CdInPSe (R3m), Mn-on-Cd substitution (Mn_Cd), growth conditions most conducive to defect formation / ML-r²SCAN+rVV10 with HSE06 band edges (remark: further charges may be stable) / defect formation energy at the valence band maximum (q = 0): 0.3 eV
Fe2MoO6 (Aea2) / ML-r²SCAN+U / atomic volume: 13 Å^3/atom